Surrogate-model predictions

Compound & Theory & Remark & Ideal work of separation (W_sep) [J/m²] \\
\hline
rock salt-structured SrO (001) covered by Sr (111) & surrogate r2SCAN+rVV10 & this method failed a lab check: a work of adhesion's change between two substrates & 0.58 \\